{"formula": "La5Mn2In5Ga6Ir9", "sg": "I4mm", "xc": "ML-r²SCAN", "plasma energy [eV]": 2.16}
{"formula": "Ca3TiCu6Sb8", "sg": "P4/nmm", "xc": "ML-r2SCAN, from the Fermi surface", "mean plasma frequency [eV]": 4.37}
{"formula": "TaTe2", "sg": "P-3m1", "xc": "ML-r²SCAN", "plasma energy [eV]": 4.04}
{"formula": "Ni2As2Pd6Ru3S16", "sg": "Fm-3m", "xc": "ML-r2SCAN+rVV10", "plasma energy [eV]": 1.74}
{"formula": "Cs2Hg4Te8Pd2Rh", "sg": "C2/m", "xc": "ML-r2SCAN+rVV10", "plasma energy [eV]": 1.65}
{"formula": "BaLaGePt7", "sg": "P-4m2", "xc": "ML-r²SCAN", "plasma energy [eV]": 3.34}
{"formula": "Zr2SiNi3Se4S3", "sg": "R-3m", "xc": "ML-r²SCAN", "plasma energy [eV]": 1.58}
{"formula": "ordered Ba3Sr0.75Ca0.25Ga3", "sg": "P63/mmc", "xc": "ML-r²SCAN", "plasma energy [eV]": 1.41}
{"formula": "Y4TiIr5", "sg": "P4/mmm", "xc": "ML-r²SCAN", "plasma energy [eV]": 4.10}
{"formula": "BaCu9Sn4", "sg": "I4/mcm", "xc": "ML-r²SCAN", "plasma energy [eV]": 3.10}
{"formula": "SmPd2Co2", "sg": "I4/mmm", "xc": "ML-r²SCAN", "plasma energy [eV]": 4.02}
{"formula": "Hf9Zn6FeSn3Ir6Rh2", "sg": "I4/mmm", "xc": "ML-r²SCAN", "plasma energy [eV]": 2.30}
{"formula": "NpAsSe", "sg": "P4/nmm", "xc": "ML-r²SCAN", "plasma energy [eV]": 3.61}
{"formula": "ZrPdCuGa", "sg": "F-43m", "xc": "ML-r²SCAN", "plasma energy [eV]": 3.91}
{"formula": "Sn2Ge2RuRh", "sg": "C2/m", "xc": "ML-r2SCAN, from the Fermi surface", "mean plasma frequency [eV]": 3.53}
{"formula": "Pd5C3Bi", "sg": "P-3m1", "xc": "ML-r²SCAN", "plasma energy [eV]": 4.51}
{"formula": "V3Mo3Cr", "sg": "P21/m", "xc": "ML-r²SCAN", "plasma energy [eV]": 4.79}
{"formula": "YLa2Si", "sg": "I41/amd", "xc": "ML-r2SCAN, from the Fermi surface", "mean plasma frequency [eV]": 2.12}
{"formula": "Tm3Sc21Sb4O8", "sg": "P6/mmm", "xc": "ML-r²SCAN", "plasma energy [eV]": 1.82}
{"formula": "ZrCu", "sg": "Ima2", "xc": "ML-r2SCAN+rVV10, from the Fermi surface", "mean plasma frequency [eV]": 2.82}
{"formula": "Y2Pt3Al4Si", "sg": "P-4m2", "xc": "ML-r²SCAN", "plasma energy [eV]": 4.67}
{"formula": "ordered PdSn0.75Ge0.25", "sg": "Pm", "xc": "ML-r²SCAN", "plasma energy [eV]": 5.35}
{"formula": "Ba2Sr3Re4", "sg": "F-43m", "xc": "ML-r²SCAN", "plasma energy [eV]": 1.87}
{"formula": "Ca2YCr3Ag12", "sg": "P-1", "xc": "ML-r2SCAN, from the Fermi surface", "mean plasma frequency [eV]": 2.99}
{"formula": "Ti2SnN", "sg": "R3m", "xc": "ML-r²SCAN", "plasma energy [eV]": 4.85}
{"formula": "Nb2Si3Ga", "sg": "P63/mmc", "xc": "ML-r²SCAN", "plasma energy [eV]": 3.69}
{"formula": "U5Ni6Al", "sg": "Immm", "xc": "ML-r²SCAN", "plasma energy [eV]": 1.84}
{"formula": "Sc5TaO6", "sg": "C2/m", "xc": "ML-r²SCAN", "plasma energy ħω_p (r2SCAN) [eV]": 3.89}
{"formula": "La2YCo4Ni2Pd12", "sg": "P-6m2", "xc": "ML-r²SCAN", "plasma energy [eV]": 3.08}
{"formula": "Zr9TaIn2", "sg": "P4/mmm", "xc": "ML-r²SCAN", "plasma energy [eV]": 2.77}
{"formula": "LaMgPd", "sg": "P-62m", "xc": "ML-r2SCAN+rVV10, from the Fermi surface", "mean plasma frequency [eV]": 3.17}
{"formula": "Zr3Mg8Zn", "sg": "R3m", "xc": "ML-r²SCAN", "plasma energy [eV]": 2.37}